According to ML-r²SCAN, GeN₂S₂O₈F₆ in P2₁/c has an ε_inf of 2.28.